an ML model of a learned potential predicts that melt-quenched amorphous Se39As38Ge20Al3 has a density ρ of 4.38 g/cm³.

ML-r²SCAN+rVV10 gives CsAlTeS (P-3, trigonal) a modulus of rigidity of 7.8 GPa.

ML-r²SCAN+rVV10 predicts that P4/mmm CuAu(110) on Fm-3m TaC(100) (remark: this method failed a lab check) has a W_sep of 2.10 J m⁻².

an ML model of the study of adsorption in HSE06 (starting from r²SCAN's structures) predicts that the (0001) surface of YHf2Ge6 (P6/mmm) has a hybrid-DFT (HSE06) adsorption energy for *H of -0.25 eV.

ML-r²SCAN+rVV10 gives nitryl fluoride (NO2F) (Pnma, orthorhombic) (T = 300 K) a κ_lat without phonon-isotope scattering of 1.86 W m⁻¹ K⁻¹.

ML-r²SCAN+rVV10 predicts that Ag2HgGeSeS3 (Pc) has an E_form of -0.26 eV atom⁻¹.

ML-HSE06 hybrid DFT predicts that CsCaVO4 (P21/m) has a predicted band gap of 5.58 eV.

ML-r2SCAN meta-GGA predicts that Ta3V5C10 (Cmcm, orthorhombic) has an E_form of -0.38 eV atom⁻¹.

ML-r2SCAN meta-GGA predicts that Ca3Al2Sb4 (Pnnm, orthorhombic) has an electronic dielectric constant of 10.6.

ML-r²SCAN+rVV10 predicts that amorphous Fe86Y14 oxide (remark: a learned potential made the glass) has a density ρ of 5.26 g/cm³.

ML-r2SCAN meta-GGA gives a-Ni55P35Fe10 (remark: a learned potential made the glass; the modulus is about 15% above a fully relaxed glass's) a tensile modulus of 127 GPa.

ML-r2SCAN meta-GGA predicts that crystalline Re3AgN4 on amorphous HfO2 with 7 O/nm² between them (remark: a learned potential made the glass; this method failed a lab check) has a gate electrode EWF of 5.42 eV.

ML-r2SCAN meta-GGA predicts that Tb2Al8Sb3Rh5 (R-3m, rhombohedral) has a modulus of rigidity of 54 GPa.

ML-r2SCAN meta-GGA predicts that Sr2La4ZnPd2Au9 (P3m1, trigonal) has a predicted band gap of 0.00 eV.

ML-RPBE gives the (100) surface of HoMn4InAg2Au14 (C2/m) a DFT-RPBE OH adsorption energy of -0.36 eV.

ML-r²SCAN+rVV10 gives the (001) surface of C12H12Br3N2Sb (P-1, triclinic) a γ_surf of 0.12 J m⁻².

ML-HSE06 hybrid DFT predicts that a Nb dopant on a W site in silver indium tungstate (AgInW2O8) (P2/c, monoclinic) (remark: further charges may be stable) has a transition level ε(0/1−) measured from the VBM of 0.63 eV.

ML-r2SCAN meta-GGA predicts that K2GaF5 (Cmcm) has an E_form of -3.05 eV atom⁻¹.

ML-r2SCAN meta-GGA predicts that the (111) surface of La3Tl2Ni6Ir4Ru3 (Cmmm) has a work function φ of 3.74 eV.

ML-r2SCAN meta-GGA predicts that a neutral Ag vacancy in Ag2CdGeTe2S2 (C2) (Ag-rich) has an energy of formation of 0.42 eV.

ML-r²SCAN+rVV10 predicts that the K3P(0001)/In4Sn3O12(001) interface (remark: this method failed a lab check) has a W_sep of 1.34 J m⁻².

ML-r²SCAN with hybrid band edges gives amorphous La0.5Tb0.5O1.09N0.27 on GaSb (remark: a learned potential made the glass; this method failed a lab check; 4f levels left out) a conduction band offset (barrier for electrons) of 1.60 eV.

ML-r²SCAN+rVV10 with HSE06 band edges gives the TiC(100)/NaI(100) interface (remark: this method failed a lab check) a φBn of 2.69 eV.

ML-r2SCAN meta-GGA gives LaIr6Zn6 (R3c, rhombohedral) a predicted band gap of 0.00 eV.